| formula | space group | case | functional | remark | E(+/0) - E_VBM [eV] |
|---|---|---|---|---|---|
| Na8Al9Zn8N17 | R3m | Cd on Zn's site | ML-r²SCAN with HSE06 band edges | further charges may be stable | 0.31 |
| Al3In7Ag6P12 | F-43m, No. 216 | P antisite on the Al site (P_Al) | ML-HSE06 | further charges may be stable | 0.56 |
| Cd2SeS | P3m1 | Nd on Cd's site | ML-r²SCAN+rVV10 with HSE06 band edges | further charges may be stable; 4f levels left out | 1.70 |
| Ga2Pt3Se3S3 | C222 | interstitial Pt | ML-HSE06 | further charges may be stable | 0.67 |
| Zn8Te3Se2S3 | Cmc21, No. 36 | interstitial S (S_i) | ML-r²SCAN+rVV10 with HSE06 band edges | further charges may be stable | 0.19 |
| TiSnO3 | P21/m | Al on Ti's site | ML-r²SCAN+rVV10 with HSE06 band edges | further charges may be stable | 0.52 |
| RaBe3Cd3S7 | P21/c, No. 14 | Cd antisite on the Be site (Cd_Be) | ML-r²SCAN with HSE06 band edges | further charges may be stable | 0.28 |
| GaAlSb2 | R3m, No. 160 | Ce atom occupying an Al lattice site (Ce_Al) | ML-r²SCAN+rVV10 with HSE06 band edges | further charges may be stable | 0.10 |
| K5PaS5 | C2/m | K on S's site | ML-HSE06 | further charges may be stable | 2.36 |
| BeZn2SiAsPSe2 | Pmm2, No. 25 | Rh atom occupying a Zn lattice site (Rh_Zn) | ML-r²SCAN+rVV10 with HSE06 band edges | further charges may be stable | 0.31 |
| Ra3MgTa2O9 | P-3m1, No. 164 | vacant O site (Va_O) | ML-HSE06 | further charges may be stable | 4.18 |
| Zn3SeO2 | Cc, No. 9 | O antisite on the Zn site (O_Zn) | ML-HSE06 | further charges may be stable | 0.63 |
| Nd2SeSCl2O8 | Cm, No. 8 | vacant Cl site (Va_Cl) | ML-r²SCAN with HSE06 band edges | further charges may be stable; 4f levels left out | 3.43 |
| C3PdO8 | P1 | interstitial O | ML-HSE06 | further charges may be stable | 0.80 |
| barium antimonate (BaSb2O6) | P-31m, No. 162 | Si atom occupying a Sb lattice site (Si_Sb) | ML-DD-RSH-CAM | further charges may be stable | 2.51 |
| dicalcium germanide (Ca2Ge) | Pnma, No. 62 | interstitial H (H_i) | ML-HSE06 | further charges may be stable | 0.25 |
| ScHf3N5 | Cmcm, No. 63 | O atom occupying a N lattice site (O_N) | ML-HSE06 | further charges may be stable | 1.22 |
| Li2ScAlS4 | C2, No. 5 | Mn atom occupying a Sc lattice site (Mn_Sc) | ML-HSE06 | further charges may be stable | 0.37 |
| niobium(V) oxide (Nb2O5) | C2/c, No. 15 | F atom occupying an O lattice site (F_O) | ML-HSE06 | further charges may be stable | 3.64 |
| AgZn2GaSe4 | I-42m | Dy on Ag's site | ML-r²SCAN with HSE06 band edges | further charges may be stable; 4f levels left out | 1.76 |
| RbK5Si12O27 | P321, No. 150 | vacant O site (Va_O) | ML-HSE06 | further charges may be stable | 3.30 |
| BaZrV2O8 | I-4m2 | V on Zr's site | ML-DD-RSH-CAM | further charges may be stable | 1.29 |
| CsKHfO3 | Cmcm, No. 63 | Cl atom occupying an O lattice site (Cl_O) | ML-r²SCAN with HSE06 band edges | further charges may be stable | 4.64 |
| Ca2MgMnZn3S7 | P2, No. 3 | P atom occupying a Zn lattice site (P_Zn) | ML-DD-RSH-CAM | further charges may be stable | 2.62 |